Estimated by a model fitted to DFT

Ga(010) on Sr-ended SrHfO3(101) (orthorhombic perovskite structure) by surrogate r2SCAN+rVV10 (remark: this method failed a lab check: a work of adhesion's change between two substrates) → interfacial cleavage energy 0.9 J/m^2